# ML estimates (not calculations)

ML-HSE06+D3 run on MnMo17Se36 in Amm2 finished: formation energy = -0.7 eV per atom
an ML model of the study of a defect (r2SCAN, against HSE06's band edges) run on zinc diphosphide (ZnP2) in P2_1/c, interstitial selenium atom (remark: further charges may be stable) finished: defect's formation energy in mid-gap, under the growth that favours it = 2.7 eV
ML-r2SCAN+rVV10 with HSE06 band edges run on monolayer WSi2N4 on Ca2N (remark: this method failed a lab check) finished: electron barrier = 0.2 eV
ML-r2SCAN run on film of C3Pt on a-SiO2 (remark: a learned potential made the glass; this method failed a lab check) finished: effective work function = 4.4 eV
an ML model of a dielectric-dependent hybrid + SOC run on junction between BaTiO3 and LaScO3, strained to LaAl0.5Y0.5O3 (001) (remark: this method failed a lab check) finished: hole barrier from the first layer into the second = 0.3 eV
ML-r2SCAN run on (10-10) LiPb3SiS4Cl3 surface in P6_3 finished: surface energy = 0.2 J/m²
ML-r2SCAN run on LaTeH3 in C2/c finished: electronic permittivity by r2SCAN = 6.6
ML-r2SCAN run on SrAlIO6 in P-31c finished: electronic permittivity = 3.1
ML-r2SCAN and r2SCAN+rVV10 run on AsSeTe in P21 finished: electronic permittivity = 11
ML-RPBE run on (101) Sr3AsS surface in Pnma finished: adsorption energy of OH by RPBE = -2.4 eV
ML-r2SCAN run on Ra2Ca2Zn3As3F5 in R-3m, (0001) surface finished: ionization energy = 2.3 eV
ML-r2SCAN+rVV10 with HSE06 band edges run on Ca2CdTe3 in Cc, cadmium-on-calcium antisite defect, under the most favorable growth conditions for the defect (remark: further charges may be stable) finished: formation energy with Fermi level in mid gap = 0.1 eV